Surrogate-model predictions

According to ML-estimated r²SCAN+rVV10, Pnma IrGe(001) on Pm-3m YMg(110) has a work of separation of 3.31 J/m².
According to ML-estimated r²SCAN+rVV10, ZrTe(11-20)/Rh2P(100) has a work of separation of 3.34 J/m².
At the ML-estimated r²SCAN+rVV10 level, RuGe(100)/Ca3PN(100) shows a work of separation of 2.13 J/m².
According to ML-estimated r²SCAN+rVV10, Ni3N(11-21)/Ag2BaGeS4(110) (remark: this method failed a lab check: work of separation) has a work of separation of 1.74 J/m².
At the ML-estimated r²SCAN+rVV10 level, Pnma Co2Si(001) on P63/mmc CuS(0001) shows a work of separation of 2.21 J/m².
At the ML-estimated r²SCAN+rVV10 level, YCuS2(101)/Xe(111) shows a work of separation of 0.22 J/m².
At the ML-estimated r²SCAN+rVV10 level, La2O2Se(01-11)/cubic CdS(110) shows a work of separation of 0.77 J/m².
According to ML-estimated r²SCAN+rVV10, NbPd3(112)/YScO3(110) (remark: this method failed a lab check: work of separation) has a work of separation of 1.89 J/m².
At the ML-estimated r²SCAN+rVV10 level, Pt5Se4(001)/Ag(110) shows a work of separation of 1.46 J/m².
According to ML-estimated r²SCAN+rVV10, NaO(0001)/Ba2BiSbO6(0001) has a work of separation of 1.17 J/m².
At the ML-estimated r²SCAN+rVV10 level, TbMg(110)/K2Se(111) (remark: this method failed a lab check: work of separation) shows a work of separation of 0.34 J/m².
According to ML-estimated r²SCAN+rVV10, RhTe(10-11)/ZrAl3(101) has a work of separation of 3.29 J/m².